## a-Sb67P20S13
ML-r2SCAN with HSE06's shift results
remark: a learned potential made the glass; this method failed a lab check
estimated Tauc gap: 0.27 eV

## amorphous Sb47Ge6Se47
ML-r2SCAN with HSE06's shift results
remark: a learned potential made the glass; this method failed a lab check
estimated Tauc gap: 0.79 eV

## amorphous Hf75Y25 oxynitride with 22% N
ML-r2SCAN with HSE06's shift results
remark: a learned potential made the glass; this method failed a lab check
estimated Tauc gap: 3.85 eV

## a-Se48Ge26Te26
ML-r2SCAN with HSE06's shift results
remark: a learned potential made the glass; this method failed a lab check
estimated Tauc gap: 1.16 eV